{"formula": "Ge2HfO6", "sg": "C2/c, no. 15", "case": "oxygen-site chlorine (Cl_O), in the growth that favours it most", "xc": "ML-r2SCAN with HSE06 band edges", "remark": "further charges may be stable", "formation energy with Fermi level in mid gap [eV]": 0.72}
{"formula": "AlBe2CuS4", "sg": "Pmn2_1, no. 31", "case": "copper-site magnesium (Mg_Cu)", "xc": "an ML model of the study of a defect (r2SCAN, against HSE06's band edges)", "remark": "further charges may be stable", "defect's formation energy in mid-gap, under the growth that favours it [eV]": 1.09}
{"formula": "orthorhombic AIS", "case": "indium-site tin (Sn_In)", "xc": "an ML model of the study of a defect (r2SCAN, against HSE06's band edges)", "remark": "further charges may be stable", "defect's formation energy in mid-gap, under the growth that favours it [eV]": 0.12}
{"formula": "BaSnO3", "sg": "R-3m", "case": "Ba vacancy, in the growth that favours it most", "xc": "ML-r2SCAN with HSE06 band edges", "remark": "further charges may be stable", "formation energy with Fermi level in mid gap [eV]": 2.69}
{"formula": "NiSnP2S6", "sg": "R3", "case": "Ni on Sn's site, in the growth that favours it most", "xc": "ML-r2SCAN with HSE06 band edges", "remark": "further charges may be stable", "formation energy with Fermi level in mid gap [eV]": 0.65}
{"formula": "O4SnZr", "sg": "P-1, no. 2", "case": "tin-site niobium (Nb_Sn), in the growth that favours it most", "xc": "ML-r2SCAN with HSE06 band edges", "remark": "further charges may be stable", "formation energy with Fermi level in mid gap [eV]": -0.59}
{"formula": "AlLa2O6Sc", "sg": "P2_1/c, no. 14", "case": "lanthanum-site samarium (Sm_La), in the growth that favours it most", "xc": "ML-r2SCAN with HSE06 band edges", "remark": "further charges may be stable", "formation energy with Fermi level in mid gap [eV]": 0.18}
{"formula": "RuSi", "sg": "P213", "case": "interstitial H", "xc": "an ML model of the study of a defect (r2SCAN, against HSE06's band edges)", "remark": "further charges may be stable", "defect's formation energy in mid-gap, under the growth that favours it [eV]": 1.54}
{"formula": "germanium arsenide", "sg": "P6_3/m, no. 176", "case": "germanium-site antimony (Sb_Ge)", "xc": "an ML model of the study of a defect (r2SCAN, against HSE06's band edges)", "remark": "further charges may be stable", "defect's formation energy in mid-gap, under the growth that favours it [eV]": 0.80}
{"formula": "valentinite (antimony(III) oxide)", "case": "antimony-site palladium (Pd_Sb), in the growth that favours it most", "xc": "ML-r2SCAN with HSE06 band edges", "remark": "further charges may be stable", "formation energy with Fermi level in mid gap [eV]": 1.63}
{"formula": "BeMgS2", "sg": "I-42d, no. 122", "case": "antisite beryllium on the magnesium sublattice (Be_Mg), in the growth that favours it most", "xc": "ML-r2SCAN with HSE06 band edges", "remark": "further charges may be stable", "formation energy with Fermi level in mid gap [eV]": 0.21}
{"formula": "HgMgSSe", "sg": "R3m, no. 160", "case": "magnesium-site aluminum (Al_Mg)", "xc": "an ML model of the study of a defect (r2SCAN+rVV10, against HSE06's band edges, with one trapped carrier's self-interaction removed)", "remark": "further charges may be stable", "defect's formation energy in mid-gap, under the growth that favours it [eV]": -0.11}
{"formula": "F4InSc", "sg": "C2/c, no. 15", "case": "boron interstitial (B_i), in the growth that favours it most", "xc": "ML-r2SCAN with HSE06 band edges", "remark": "further charges may be stable", "formation energy with Fermi level in mid gap [eV]": 3.86}
{"formula": "O3SiY", "sg": "P-31m, no. 162", "case": "yttrium vacancy (V_Y), in the growth that favours it most", "xc": "ML-r2SCAN with HSE06 band edges", "remark": "further charges may be stable", "formation energy with Fermi level in mid gap [eV]": 2.83}
{"formula": "AgMg2GaTe4", "sg": "I-42m", "case": "Sm on Ag's site, in the growth that favours it most", "xc": "ML-r2SCAN+rVV10 with HSE06 band edges", "remark": "further charges may be stable", "formation energy with Fermi level in mid gap [eV]": 2.43}
{"formula": "GeO5Sm2", "sg": "P2_1/c, no. 14", "case": "germanium-site lithium (Li_Ge)", "xc": "an ML model of the study of a defect (r2SCAN, against HSE06's band edges)", "remark": "further charges may be stable", "defect's formation energy in mid-gap, under the growth that favours it [eV]": 1.79}